Output of a DFT surrogate for known or invented materials

Calculations on Gd7In14Ga8Bi [P4mm] with ML-r2SCAN+rVV10 yield a plasmonic figure of merit −ε′/ε″ at 633 nm of 0.34.